BaBe13 (Fm-3c, No. 226), (110)-oriented surface by ML-DFT (r2SCAN) -> E_vac − E_F 3.46 eV
Ca(IO3)2·H2O (C2/c, No. 15) by ML-DFT (r2SCAN) -> formation energy -1.05 eV atom⁻¹
CsKRbPu2Cl11 (P2/m, No. 10) by ML-hybrid DFT (HSE06) -> estimated bandgap 2.67 eV
Y3TaO7 (Cmcm, No. 63), V_Y, at the defect's most favorable μ limit by ML-r²SCAN with HSE06 band edges (remark: further charges may be stable) -> ΔH_f (E_F = E_VBM + E_g/2) 0.99 eV
Cmce BaB2Se6(001) on Pnma Ca3SiO(110) by ML-r²SCAN+rVV10 with HSE06 band edges -> ΔE_v (film relative to the substrate) -1.86 eV
Bi2O2(SeO4) (C2/c, No. 15), (001)-oriented surface, from the bulk band edges by ML-hybrid DFT (HSE06) -> ionization potential 6.92 eV
Au3AsS4 (I-42m, No. 121) by ML-hybrid DFT (HSE06) -> formation energy 0.07 eV atom⁻¹
amorphous Ti66Si22La9Hf3 oxide by ML-r²SCAN+rVV10 (remark: a learned potential made the glass) -> elastic modulus 102 GPa
Sr4Zr3O10 (Pbca), (001) surface by ML-DFT (r2SCAN) -> γ_surf 0.86 J/m2
Y2SiO (I4_1/amd, No. 141), (105)-oriented surface by ML-DFT (r2SCAN) -> γ_surf 1.12 J/m2
K3LiHf2S6 (C2/m), interstitial S, in the growth that favours it most by ML-r²SCAN with HSE06 band edges (remark: further charges may be stable) -> ΔH_f (E_F = E_VBM + E_g/2) 1.24 eV
NaSiGe3 (R-3m, No. 166) by ML-DFT (r2SCAN) -> G 31.5 GPa
1T-TaSe2–monolayer Bi2Se3 interface by ML-r²SCAN+rVV10 with HSE06 band edges (remark: this method failed a lab check) -> n-type Schottky barrier -0.38 eV
Sc2PTe (P6_3/mmc, No. 194) by ML-DFT (r2SCAN) -> estimated bandgap 0.00 eV
Li3NaAg2P2 (Pm, No. 6) by ML-r²SCAN+rVV10 -> formation energy -0.50 eV atom⁻¹
BaAuY (P6_3/mmc, No. 194), barium vacancy hopping, path: the easiest by ML-r²SCAN+rVV10 on a learned potential's paths -> E_m 0.50 eV